Surrogate-model predictions

Formula & Method & Remark & Work of separation [J/m²] \\
\hline
F-43m GaP(111)B on Fm-3m Cs2TeCl6(111) & surrogate r2SCAN+rVV10 & - & 0.4 \\
Zr$_5$Ge$_3$(10-10) (P6$_3$/mcm)/MoS$_2$(0001) (P6$_3$/mmc) stack & surrogate r2SCAN+rVV10 & this method failed a lab check: work of separation & 1.9 \\
Cu$_2$ZnSnSe$_4$(100) (I-4)/BiOI(001) (P4/nmm) stack & surrogate r2SCAN+rVV10 & - & 0.2 \\
Rh(001) on W-ended WC(0001) (tungsten carbide structure) & surrogate r2SCAN+rVV10 & this method has passed no lab check, and failed one on pairs that react & 6 \\
Fm-3m Rb2Se(111) on R-3m MgB9N(0001) & surrogate r2SCAN+rVV10 & - & 0.8 \\
NdCd(110) (Pm-3m)/NdAlO$_3$(0001) (R-3c) stack & surrogate r2SCAN+rVV10 & this method failed a lab check: work of separation & 1.5 \\
LaOCl(001) (P4/nmm)/Gd$_3$BiO$_3$(100) (C2/m) stack & surrogate r2SCAN+rVV10 & - & 0.5 \\
Ce(001)/N-ended Ta$_2$N(11−21) interface & surrogate r2SCAN+rVV10 & this method has passed no lab check, and failed one on pairs that react & 2.9 \\